Estimates, from a fitted model

# ML-estimated direct gap [eV]; ML-estimated average atomic volume [Å³]; ML-estimated Debye temperature [kelvins]; ML-estimated enthalpy of formation ΔH_f [eV/atom]; ML-estimated band gap [eV]
ZnAg8Te2O11: 1.27 13.73 250 -0.69 1.62
Al0.26Ga0.74As: 1.83 22.6 350 -0.47 1.75
Cd3Ag2Sn2S8: 2.07 24.4 210 -0.53 1.90
Ba2NCl (R-3m): 2.12 27.5 200 -1.63 1.98
(InH3PbH3)3Sb2I9: 2.66 23.2 120 -0.22 2.01
Fe2Cu9Ag6Ge6Te26: 0.46 27.5 180 -0.12 0.42
SiS3: 3.53 23.9 240 -0.63 2.99
LaN0.094P0.846: 0.51 26.8 300 -1.67 0.47